According to an ML model of the study of adsorption in HSE06+D4 (starting from r2SCAN's structures), a (201) slab of Na-Rh-Sn compound NaRh2Sn2 (space group P4/mbm) has a ΔE_ads(CO) at the HSE06-D4 level of -2.32 eV.